All results below come from a machine-learned surrogate that estimates what the named method would give; none is a calculation or measurement. Some random noise has been added.

Estimated HSE06 | a nearest-neighbor W_{i}–C_{O} pair in rutile SnO2 | binding energy (positive if they attract) (between neutral defects) | 4.4 eV
[estimated HSE06] The pairing energy (> 0 is attractive) for neutral pair from neutral constituents for W(Si)-Cr(i) in zinc-blende SiGe (modeled as an ordered alloy) is about 2.4 eV.
Next is a defect pair of H in an interstitial position and substitutional Bi on the O site in cubic yttrium oxide (Ia-3), where estimated HSE06 puts the binding energy (positive if they attract) (between neutral defects) at 2.7 eV.
Using estimated HSE06, we find that the binding energy (positive if they attract) (between neutral defects) for the silver-palladium pair ($\mathrm{Ag_{i}}$–$\mathrm{Pd_{i}}$) in zinc-blende Si$_{0.5}$Ge$_{0.5}$ (F-43m, cubic, ordered alloy) is 0.9 eV.
For Sb on Si's site next to interstitial C in zinc-blende SiGe (F-43m, an ordered alloy), the estimated HSE06 binding energy of the complex (positive means attraction) for neutral pair from neutral constituents is 1.1 eV.
In the estimated r2SCAN+rVV10 description of the NiAl (110)/LiAlO₂ (100) interface with 1.0e15 atoms/cm² of F (remark: this method failed a lab check: a work of adhesion's change between two substrates), the work of separation (relaxed, with the impurity staying on whichever surface gives the lower energy) is 0.7 J/m².
When an interstitial nitrogen atom adjacent to an interstitial zirconium atom in zinc-blende GaP (F-43m) is treated with estimated HSE06, the binding energy Eb (neutral defects, energy released on pairing) is 3.2 eV.
The estimated HSE06 data give the defect-pair binding energy for F at a site normally held by S and P at a site normally held by S side by side in single-layer MoS₂ (remark: all defects neutral) as 1.61 eV.
Result for a substitutional Mg atom at the interface between LaNi₃ and Si (111) (remark: an idealized interface), estimated r2SCAN level, interface segregation energy (referenced to the dopant inside the semiconductor, negative if the best interface site attracts it): about -3.4 eV.
For a system consisting of an overlayer of Pt (001) on C54-structured TiSi₂ (001) with an amount of Cl equivalent to 0.87 ML at the buried interface (remark: not checked against measurements), the estimated r2SCAN relaxed work of separation (impurity left on the energetically preferred surface) is 0.25 J/m².
For an extra Li atom between lattice sites where WN meets Si (110) (remark: an idealized interface), estimated r2SCAN gives the interfacial segregation energy (energy at the preferred interface site, taking the semiconductor interior as zero) as -1.3 eV.
System: YSi (010) coated with Sr (001), with B at 12.9 atoms per nm² at the boundary (remark: this method has passed no lab check, and failed one on pairs that react); functional: estimated r2SCAN+rVV10; relaxed work of separation (impurity left on the energetically preferred surface): 1.59 J/m².
System: a Mo-site vacancy complexed with Sb incorporated on the Mo sublattice in molybdenite (molybdenum disulphide) (P6$_{3}$/mmc); functional: estimated HSE06; binding energy (positive if they attract) (between neutral defects): 0.34 eV.
The estimated r2SCAN+rVV10 value of the relaxed separation energy per unit area for a layer of Ag (111) on a substrate of MoB₂ (011̄2) with 4.6 C atoms per square nanometre sandwiched between them (remark: this method has passed no lab check, and failed one on pairs that react) is about 1.7 J/m².
[estimated r2SCAN+rVV10] The work of separation (relaxed separated slabs minus the joined interface, per unit area, with the impurity on its preferred side) for an overlayer of Pt (001) on TeO₂ (101) with F at an areal density of 4.6 nm^-2 at the buried interface (remark: this method failed a lab check: a work of adhesion's change between two substrates) is 0.8 J/m².
Evaluating the association energy (energy cost of separating the pair) for neutral defects for the zinc–zirconium complex (Zn_i–Zr_i) in zinc telluride with estimated HSE06 gives 0.53 eV.
